# Neural-network predictions

When TlCo$_3$O$_6$ in No. 12 is calculated with ML-r²SCAN shifted to the HSE06 gap + spin-orbit coupling, the reciprocal dispersive power is 8.4.

When Fr$_2$RbBiF$_6$ in No. 225 is calculated with ML-r²SCAN shifted to the HSE06 gap, the reciprocal dispersive power is 46.9.